{"compound": "La5Ga2As", "space_group": "I4/mcm", "method": "ML-DFT (r2SCAN)", "predicted band gap [eV]": 0.0}
{"compound": "TaRhCo", "space_group": "Amm2, orthorhombic", "system": "(001) face", "method": "ML-DFT (r2SCAN)", "surface energy [J/m²]": 2.5}
{"compound": "amorphous Sr59Si29Al12 oxynitride with 21% N", "method": "an ML model of a learned potential", "density [g/cm³]": 3.9}
{"compound": "Cd2Al2O5", "space_group": "Cc, monoclinic", "method": "ML-DFT (r2SCAN)", "electronic permittivity": 3.6}